Estimated by a model fitted to DFT

At the estimated HSE06 hybrid DFT level, a defect pair of Sn substituting for Si and Ge substituting for Si in β-silicon nitride shows a binding energy (positive if they attract) (Ge_Si(0) + Sn_Si(0) → Ge_Si–Sn_Si(0)) of -0.09 eV.

According to ML-HSE06 hybrid DFT, a defect pair of an interstitial Co atom and Ag substituting for Ga in wurtzite gallium nitride has a binding energy (positive if they attract) (Ag_Ga(-1) + Co_i(+2) → Ag_Ga–Co_i(+1)) of 2.29 eV.

According to ML-predicted HSE06 hybrid DFT, a defect pair of substitutional S and substitutional Br in cubic diamond (carbon) (remark: shallow levels aren't counted) has a transition level below conduction band (+3/+2) of 4.49 eV.

According to estimated HSE06 hybrid DFT, a defect pair of an interstitial Mn atom and a native C interstitial in 4H-silicon carbide has a binding energy (positive if they attract) (Fermi level at the valence band's top) of -0.27 eV.

According to surrogate HSE06 hybrid DFT, a defect pair of Se substituting for O and In substituting for Hf in m-hafnia has a binding energy (positive if they attract) (In_Hf(-1) + Se_O(+4) → In_Hf–Se_O(+3)) of 1.68 eV.

At the estimated HSE06 hybrid DFT level, a defect pair of P substituting for O and C substituting for In in bixbyite indium(III) oxide (remark: shallow levels aren't counted) shows a transition level above valence band (+4/+2) of 1.62 eV.

At the estimated HSE06 hybrid DFT level, interstitial Al (Al(i)) diffusion in zinc blende ZnTe (q=+1) shows a migration barrier of 0.98 eV.

According to ML-predicted HSE06 hybrid DFT, a defect pair of Ta substituting for Zr and Ba substituting for Zr in m-zirconium dioxide has a binding energy (positive if they attract) (Ba_Zr(0) + Ta_Zr(+1) → Ba_Zr–Ta_Zr(+1)) of 0.22 eV.

According to ML-HSE06 hybrid DFT, Li on Si's site next to interstitial Na in alpha-quartz SiO2 [P3221] (remark: shallow levels aren't counted) has a transition level above valence band (+1/0) of 1.15 eV.

According to surrogate HSE06 hybrid DFT, a defect pair of Sb substituting for Ge and La substituting for Ge in alpha-quartz germania (remark: shallow levels aren't counted) has a transition level above valence band (+2/+1) of 0.81 eV.

According to ML-predicted HSE06 hybrid DFT, Fe on Al's site next to N on Al's site in wurtzite AlN [P63mc] has a binding energy (positive if they attract) (between neutral defects) of 0.56 eV.

According to estimated HSE06 hybrid DFT, a defect pair of an interstitial N atom and C substituting for Se in 2H-tungsten diselenide has a binding energy (positive if they attract) (C_Se(-1) + N_i(+1) → C_Se–N_i(0)) of 2.49 eV.

According to ML-predicted r2SCAN meta-GGA, migration of the Nb(Si)–V(Si) pair in diamond-cubic silicon (q=0) has a migration barrier of 2.09 eV.

According to estimated HSE06 hybrid DFT, a defect pair of Sn substituting for W and Lu substituting for W in tungstenite (tungsten disulfide) [P6_3/mmc] has a binding energy (positive if they attract) (Lu_W(-1) + Sn_W(0) → Lu_W–Sn_W(-1)) of 0.03 eV.

At the estimated HSE06 hybrid DFT level, Be on Mo's site next to W on Mo's site in 2H-MoS2 [P63/mmc] shows a binding energy (positive if they attract) (Be_Mo(-1) + W_Mo(0) → Be_Mo–W_Mo(-1)) of -0.03 eV.

According to estimated r2SCAN meta-GGA, migration of the Zn(C)–V(C) pair in rock salt titanium carbide has a migration barrier of 4.77 eV.

At the ML-HSE06 hybrid DFT level, a defect pair of N substituting for O and B substituting for Ga in monoclinic gallium(III) oxide shows a binding energy (positive if they attract) (between neutral defects) of 0.2 eV.

According to ML-HSE06 hybrid DFT, a defect pair of Na substituting for Al and Lu substituting for Al in θ-aluminum oxide (remark: shallow levels aren't counted) has a transition level above valence band (+1/0) of 0.46 eV.

According to estimated HSE06 hybrid DFT, a defect pair of a Zn monovacancy and La substituting for Zn in zinc blende ZnS has a binding energy (positive if they attract) (Fermi level at mid-gap) of 1.19 eV.